Within ML-r2SCAN+rVV10, bilayer CrSI (remark: this method failed a lab check) is found to have a work of separation of 0.253 J/m².
double-layer PtTeSe was studied in ML-r2SCAN+rVV10 (remark: this method failed a lab check), where its work of separation equals 0.387 J/m².
Within ML-r2SCAN+rVV10, bilayer Cr2SeS2 (remark: this method failed a lab check) is found to have a work of separation of 0.341 J/m².
Within ML-r2SCAN+rVV10, double-layer TaCoTe$_{2}$ (remark: this method failed a lab check) is found to have a work of separation of 0.372 J/m².
double-layer AgBiP$_{2}$S$_{6}$ was studied in ML-r2SCAN+rVV10 (remark: this method failed a lab check), where its work of separation equals 0.267 J/m².
double-layer NbOCl$_{2}$ was studied in ML-r2SCAN+rVV10 (remark: this method failed a lab check), where its work of separation equals 0.218 J/m².
double-layer ZrNI was studied in ML-r2SCAN+rVV10 (remark: this method failed a lab check), where its work of separation equals 0.261 J/m².
double-layer InSb$_{2}$S$_{4}$Cl was studied in ML-r2SCAN+rVV10 (remark: this method failed a lab check), where its work of separation equals 0.412 J/m².
Within ML-r2SCAN+rVV10, double-layer Pt$_{2}$TlS$_{3}$ (remark: this method failed a lab check) is found to have a work of separation of 0.486 J/m².
bilayer Na2CrSe4 was studied in ML-r2SCAN+rVV10 (remark: this method failed a lab check), where its work of separation equals 0.296 J/m².
Within ML-r2SCAN+rVV10, double-layer Ta$_{3}$OsSe$_{8}$ (remark: this method failed a lab check) is found to have a work of separation of 0.347 J/m².
double-layer NbNi$_{2}$Te$_{2}$ was studied in ML-r2SCAN+rVV10 (remark: this method failed a lab check), where its work of separation equals 0.376 J/m².
bilayer Fe3Te4 was studied in ML-r2SCAN+rVV10 (remark: this method failed a lab check), where its work of separation equals 0.386 J/m².
Within ML-r2SCAN+rVV10, double-layer PdAsSe (remark: this method failed a lab check) is found to have a work of separation of 0.461 J/m².
Within ML-r2SCAN+rVV10, double-layer ScCl(OH)$_{2}$ (remark: this method failed a lab check) is found to have a work of separation of 0.633 J/m².
double-layer Hg$_{3}$AsSe$_{4}$I was studied in ML-r2SCAN+rVV10 (remark: this method failed a lab check), where its work of separation equals 0.314 J/m².
bilayer Hf5P2Te4 was studied in ML-r2SCAN+rVV10 (remark: this method failed a lab check), where its work of separation equals 0.379 J/m².
Within ML-r2SCAN+rVV10, double-layer TiSTe (remark: this method failed a lab check) is found to have a work of separation of 0.332 J/m².
double-layer SnSeS was studied in ML-r2SCAN+rVV10 (remark: this method failed a lab check), where its work of separation equals 0.250 J/m².
double-layer K$_{2}$Pt(OH)$_{6}$ was studied in ML-r2SCAN+rVV10 (remark: this method failed a lab check), where its work of separation equals 0.557 J/m².
Within ML-r2SCAN+rVV10, double-layer CoMnS$_{4}$ (remark: this method failed a lab check) is found to have a work of separation of 0.448 J/m².
Within ML-r2SCAN+rVV10, bilayer Ge2Sb2Se5 (remark: this method failed a lab check) is found to have a work of separation of 0.329 J/m².
Within ML-r2SCAN+rVV10, double-layer Ta$_{3}$SeI$_{7}$ (remark: this method failed a lab check) is found to have a work of separation of 0.264 J/m².
Within ML-r2SCAN+rVV10, double-layer Sb$_{3}$Se$_{4}$ (remark: this method failed a lab check) is found to have a work of separation of 0.335 J/m².
double-layer GeAsS was studied in ML-r2SCAN+rVV10 (remark: this method failed a lab check), where its work of separation equals 0.263 J/m².
double-layer AsI$_{3}$ was studied in ML-r2SCAN+rVV10 (remark: this method failed a lab check), where its work of separation equals 0.209 J/m².
Within ML-r2SCAN+rVV10, double-layer HfGeTe$_{4}$ (remark: this method failed a lab check) is found to have a work of separation of 0.345 J/m².
Within ML-r2SCAN+rVV10, double-layer YAgTe$_{2}$Se$_{6}$ (remark: this method failed a lab check) is found to have a work of separation of 0.318 J/m².
Within ML-r2SCAN+rVV10, double-layer Sb$_{4}$Te$_{3}$Se$_{3}$ (remark: this method failed a lab check) is found to have a work of separation of 0.310 J/m².
double-layer NbCoS$_{4}$ was studied in ML-r2SCAN+rVV10 (remark: this method failed a lab check), where its work of separation equals 0.347 J/m².
Within ML-r2SCAN+rVV10, double-layer Cu$_{3}$Te$_{2}$O$_{6}$Br$_{2}$ (remark: this method failed a lab check) is found to have a work of separation of 0.272 J/m².
bilayer LiNH3Cl was studied in ML-r2SCAN+rVV10 (remark: this method failed a lab check), where its work of separation equals 0.358 J/m².